AgGeTe2 in R-3m, #166
functional: ML-r²SCAN+rVV10
shear modulus: 25.5 GPa